Surrogate-model predictions

| compound | functional | remark | work of separation W_sep [J/m^2] |
|---|---|---|---|
| film of tetragonal Ba2ZnN2(001) on hexagonal YSF(10-10) | estimated r2SCAN+rVV10 | - | 0.81 |
| film of rutile-type IrO2(110) on β-Zr2N2S(0001) | estimated r2SCAN+rVV10 | this method failed a lab check: work of separation | 1.55 |